Learned estimates of DFT results for real and hypothetical materials:

crystal; space group; method; elastic constant (C12) [GPa]
Zr₂RuGa₂Ge₄; I4/mmm, no. 139; ML-r2SCAN; 91
SiInAs₃; P1, no. 1; ML-r²SCAN+rVV10; 30
Ho₂Sc₃ZnIn₈Rh₅; C2, no. 5; ML-r2SCAN; 79
Mn₄₇AlPtSe₃; Fmmm, no. 69; ML-r2SCAN; 47
GdRu₃B₂; P6/mmm, no. 191; ML-r2SCAN; 163
Ca₈SbAs₅; I4̄, no. 82; ML-r²SCAN+rVV10; 24
V₃LaO₄; I4/mmm, no. 139; ML-r2SCAN; 86
Y₂NiRh₂As₃; Amm2, no. 38; ML-r2SCAN; 95